compound; symmetry; method; energy of formation [eV per atom]
tetragonal ThSbS; No. 109; ML-r2SCAN+rVV10; -1.57
rhombohedral Mg5Cu6GeRu; No. 160; ML-DFT-r2SCAN; -0.11
monoclinic TiMgTm2O6; No. 14; ML-r2SCAN+rVV10; -3.69
Sc4Ru3Cr; R-3m; ML-DFT-r2SCAN; -0.45